Neural-network predictions for real and hypothetical materials (not calculations).

We ran ML-DFT-r2SCAN on breathing pyrochlore LiInCr4S8 and found that its predicted E_gap is 1.25 eV.